# Predictions of a model fitted to DFT for known or invented materials

| compound | symmetry | case | theory | remark | result |
|---|---|---|---|---|---|
| FeNi/Si(001) metal-semiconductor junction, with segregated Ti | - | - | ML-r2SCAN with HSE06 band edges | this method failed a lab check | electron barrier 0.53 eV |
| Ti-Al-Zn compound Ti₃AlZn | Cmcm | neutral aluminum vacancy defect (Vac_Al), under aluminum-rich conditions | ML-r2SCAN meta-GGA | - | formation energy 2.86 eV |
| Fr₂KHI₂ | P3̄m1 | (101̄2) surface plane | ML-r2SCAN+rVV10 | - | ionization energy 4.38 eV |
| R-3 CaMgC2O6(10-14) on Fm-3m BaO(100) | - | - | ML-r2SCAN+rVV10 | this method failed a lab check | work of separation 0.55 J/m² |
| Er₅Ga₃/ZnO(0001̄) metal-semiconductor junction | - | - | ML-r2SCAN meta-GGA | - | interface energy -5.97 J/m² |
| Sr₅GeBi₂ | Pnma | - | ML-HSE06 hybrid DFT | - | estimated band gap 0.73 eV |
| Ba3In8Ga3 | C2/m | (20-1) surface | ML-r2SCAN meta-GGA | - | work function 3.37 eV |
| Ba₅Th₂Ta₂Nb₂GeO₂₁ | Cc | - | ML-HSE06 hybrid DFT | - | electronic permittivity 4.20 |
| melt-quenched amorphous Al₂O₃-SrO-SiO₂ (37.9 mol% Al₂O₃ and 22.1 mol% SiO₂, balance SrO) | - | - | ML-r2SCAN meta-GGA | a learned potential made the glass | estimated gap with tail states 4.07 eV |
| Fm3̄m InTe(100)/Ia3̄ Gd₂O₃(110) | - | - | ML-r2SCAN+rVV10 with HSE06 band edges | this method failed a lab check; 4f levels left out | electron barrier 2.21 eV |
| Sc4Fe2Ni9Pd2Rh | P3m1 | - | ML-r2SCAN, quasi-harmonic to first order | - | mean linear thermal expansion at 300 K by r2SCAN 10.8 10⁻⁶/K |
| ScLuO₃ (scandium lutetium oxide) | Pnma | - | ML-r2SCAN meta-GGA | without LO-TO splitting | highest zone-center phonon 665 cm⁻¹ |
| Hf₂Sc₂C₃ (hafnium scandium carbide) | C2/m | - | ML-r2SCAN meta-GGA | - | formation energy -0.84 eV per atom |
| melt-quenched amorphous Ga₄₉Hf₂₃Se₂₈ | - | - | ML-r2SCAN with HSE06's shift | a learned potential made the glass; this method failed a lab check | estimated Tauc gap 1.76 eV |
| PtLa6Al2O8 | Fm-3m | (100) surface, from the bulk band edges | ML-r2SCAN meta-GGA | - | ionization energy 2.65 eV |
| CuAu(101) on MoC(10−10) (tungsten carbide structure) | - | - | ML-r2SCAN+rVV10 | this method failed a lab check | work of separation 2.95 J/m² |